Estimated by a model fitted to DFT

formula & symmetry & system & method & result \\
\hline
monoclinic ZrO2 & - & Cl occupying one O site in the first coordination shell of Cu at an interstitial site & ML-HSE06 & binding energy (positive if they attract) (between neutral defects) 1.08 eV \\
silicon & - & Na replacing a Si atom paired with Sb on the Si site & ML-estimated HSE06 & binding energy (attraction positive) for Na_Si(0) + Sb_Si(+1) → Na_Si–Sb_Si(+1) 0.54 eV \\
wurtzite GaN & P63mc & nearest-neighbour configuration of the H_i defect and the P_Ga substitutional defect & ML-HSE06 & binding energy of the complex formed via P_Ga(+2) + H_i(+1) → P_Ga–H_i(+3) -0.66 eV \\
β-Ga2O3 & - & nearest-neighbor pair of Zr on the Ga site and P replacing an O atom & ML-HSE06 & binding energy of the pair in charge state +2 -0.63 eV \\
ZnTe & F-43m & C on Te's site next to interstitial H & ML-predicted HSE06 & binding energy for C_Te(-2) + H_i(-1) → C_Te–H_i(-3) -0.08 eV \\
diamond & - & first-neighbour pair formed by the N-on-C substitution and F occupying one C site & estimated HSE06 & binding energy (positive if they attract) (F_C(0) + N_C(0) → F_C–N_C(0)) 4.98 eV \\
wurtzite AlN & - & complex of magnesium substituting for aluminum and molybdenum on the aluminum site & ML-estimated HSE06 & pair binding energy (Mg_Al(-1) + Mo_Al(-1) → Mg_Al–Mo_Al(-2)) -0.41 eV \\
zinc-blende AlAs & F-43m & fluorine on the arsenic site paired with indium at an aluminum site & surrogate HSE06 & binding energy (positive if they attract) (between neutral defects) 0.75 eV \\
4H-SiC & - & B-on-Si substitution in the first coordination shell of S substituting for Si & surrogate HSE06 & binding energy for all-neutral constituents 2.77 eV \\
rhombohedral LaAlO3 & - & nearest-neighbour configuration of substitutional Ta on the Al site and a single Si atom replacing Al & ML-estimated HSE06 & neutral complex dissociation energy 0.17 eV \\
ceria (CeO2) & Fm-3m & interstitial Be next to interstitial Fe & ML-HSE06 & charge-neutral pair binding energy 0.5 eV \\
zinc-blende CdTe & - & Al on Cd's site next to P on Te's site & estimated HSE06 & binding energy (positive if they attract) (between neutral defects) 2.07 eV \\
monoclinic HfO2 & P21/c & nearest-neighbour pair of a single P atom replacing Hf and one C atom in place of a host O atom & surrogate HSE06 & pair binding energy at total charge +3 2.89 eV \\
wurtzite BeO & - & In_Be-Li_Be complex & ML-HSE06 & binding energy (positive if they attract) (In_Be(+1) + Li_Be(0) → In_Be–Li_Be(+1)) 0.22 eV \\
h-BN & P63/mmc & nearest-neighbor pair of a lithium atom at an interstitial site and substitutional indium on the boron sublattice & surrogate HSE06 & binding energy for In_B(0) + Li_i(+1) → In_B–Li_i(+1) 0.79 eV \\
α-quartz SiO2 & - & Ca on Si's site next to interstitial C & ML-HSE06 & complex binding energy, Ca_Si(0) + C_i(+2) → Ca_Si–C_i(+2) 3.36 eV \\
zinc-blende GaSb & - & tantalum in place of one gallium atom beside fluorine on the antimony site & ML-estimated HSE06 & binding energy with pair and constituents neutral 0.62 eV \\
Hf0.5Zr0.5O2 in hafnia's polar orthorhombic form, with Hf and Zr in alternate (001) planes & - & substitutional O on the Hf sublattice paired with a H atom at an interstitial site & ML-estimated HSE06 & charge-conserving binding energy for O_Hf(-3) + H_i(-1) → O_Hf–H_i(-4) 1.56 eV \\
InGaZnO4 & P2/m & W in place of one In atom beside a Be atom occupying a Ga site, an ordered alloy & estimated HSE06 & binding energy (positive if they attract) (between neutral defects) 2.54 eV \\
bixbyite In2O3 & Ia-3 & Si_In-Ti_In pair & ML-predicted HSE06 & binding energy (positive if they attract) (between neutral defects) -0.03 eV \\
Cu2O & Pn-3m & Cu vacancy with substitutional Ti on the Cu site as its nearest neighbour & estimated HSE06 & association energy for Ti_Cu(+1) + v_Cu(-1) → Ti_Cu–v_Cu(0) 0.84 eV \\
wurtzite ZnO & - & single Sc atom replacing Zn in the first coordination shell of substitutional Ga on the Zn site & ML-estimated HSE06 & complex binding energy with E_F at the valence band's top -0.46 eV \\
beta-Si3N4 & - & complex of Ba substituting for Si and a Ti_Si substitution & ML-estimated HSE06 & binding energy when E_F lies at mid-gap 0.49 eV \\
α-Al2O3 & - & one O atom in place of a host Al atom directly beside interstitial K & ML-estimated HSE06 & binding energy (positive if they attract) (O_Al(0) + K_i(+1) → O_Al–K_i(+1)) 1.28 eV \\
HfSiO4 & I41/amd & Mn on Hf's site next to Zn on Hf's site & ML-predicted HSE06 & pair binding energy at total charge +1 0.45 eV \\
ZrSiO4 & I41/amd & Cl on the O sublattice immediately neighbouring one Sc atom in place of a host Si atom & ML-estimated HSE06 & binding energy (positive if they attract) (Cl_O(+1) + Sc_Si(0) → Cl_O–Sc_Si(+1)) 0.92 eV \\
SiGe, ordered as zinc blende (the real alloy is random) & - & Ag on Ge's site next to interstitial O & estimated HSE06 & charge-neutral pair binding energy 0.53 eV \\
tetragonal SrTiO3 & - & Mo_Ti substitution next to a missing Ti atom & estimated HSE06 & energy lowering upon pairing, Mo_Ti(+2) + v_Ti(0) → Mo_Ti–v_Ti(+2) 0.06 eV \\
In0.5Ga0.5As, with In and Ga in alternate (001) planes (the real alloy is mostly random) & - & yttrium substituting for gallium beside substitutional copper on the indium sublattice & estimated HSE06 & binding energy for E_F pinned at the valence band's top 0.25 eV \\
rutile SnO2 & P42/mnm & Ta on the Sn site next to Zr at a Sn site & surrogate HSE06 & binding energy, neutral complex from neutral partners 0.16 eV \\